# Approximate values from a learned model

Q: What does ML-r²SCAN give for a dilute Rh dopant in Hf in P6/mmm?
A: The enthalpy of dissolution of the solute from its elemental form is -0.27 eV.